{"compound": "Fm-3m NaF(100) on I-43m Ca4Al6O13(100)", "method": "ML-r2SCAN+rVV10 with HSE06 band edges", "valence offset (film less substrate) [eV]": -1.93}
{"compound": "GaAs(110)/Ba₃Pt₂O₇(100) [Cmcm] heterojunction, fit 2", "method": "ML-r2SCAN+rVV10 with HSE06 band edges", "valence offset (film less substrate) [eV]": 0.60}
{"compound": "BaSrTi₂O₆(110) [perovskite (100)]/ZnGa₂Te₄(100) heterojunction", "method": "ML-r2SCAN+rVV10 with HSE06 band edges", "valence offset (film less substrate) [eV]": -0.62}
{"compound": "SrBr₂(001)/rhombohedral Ga₂O₃(0001) heterojunction", "method": "ML-r2SCAN+rVV10 with HSE06 band edges", "valence offset (film less substrate) [eV]": 0.99}
{"compound": "As₂Te₃(100)/BaMg₂Bi₂(0001) heterojunction", "method": "ML-r2SCAN+rVV10 with HSE06 band edges", "valence offset (film less substrate) [eV]": -1.02}
{"compound": "monoclinic Ga₂O₃(100)/TeO₂(100) heterojunction", "method": "ML-r2SCAN+rVV10 with HSE06 band edges", "valence offset (film less substrate) [eV]": -1.06}
{"compound": "tetragonal GeO₂(100)/Se(101̄0) heterojunction", "method": "ML-r2SCAN+rVV10 with HSE06 band edges", "valence offset (film less substrate) [eV]": -3.49}
{"compound": "Fd-3m Ge(100) on Cm AlGa3N4(010) [wurtzite (11-20)]", "method": "ML-r2SCAN+rVV10 with HSE06 band edges", "valence offset (film less substrate) [eV]": 2.37}
{"compound": "P42/mnm TiO2(110) on R-3m AgInO2(01-12)", "method": "ML-r2SCAN+rVV10 with HSE06 band edges", "valence offset (film less substrate) [eV]": -1.27}
{"compound": "cubic CdSe(110)/cubic GeTe(110) heterojunction, fit 2", "method": "ML-r2SCAN+rVV10 with HSE06 band edges", "valence offset (film less substrate) [eV]": -1.49}
{"compound": "ZnSe(100)/Sr₃Sn₂O₇(100) heterojunction, fit 2", "method": "ML-r2SCAN+rVV10 with HSE06 band edges", "valence offset (film less substrate) [eV]": 1.87}
{"compound": "rhombohedral LaAlO₃(112̄0)/GaP(110) heterojunction", "method": "ML-r2SCAN+rVV10 with HSE06 band edges", "valence offset (film less substrate) [eV]": -3.43}
{"compound": "P63mc InN(11-20) on I-42d MgGeAs2(110), fit 2", "method": "ML-r2SCAN+rVV10 with HSE06 band edges", "valence offset (film less substrate) [eV]": -0.87}
{"compound": "KI(110)/cubic CdS(110) heterojunction", "method": "ML-r2SCAN+rVV10 with HSE06 band edges", "valence offset (film less substrate) [eV]": -0.48}
{"compound": "AuBr(001)/Li₂AgSb(110) heterojunction, fit 2", "method": "ML-r2SCAN+rVV10 with HSE06 band edges", "valence offset (film less substrate) [eV]": -2.10}
{"compound": "TiCoSb(100)/NaErS₂(101̄4) heterojunction", "method": "ML-r2SCAN+rVV10 with HSE06 band edges", "remark": "4f levels left out", "valence offset (film less substrate) [eV]": 1.67}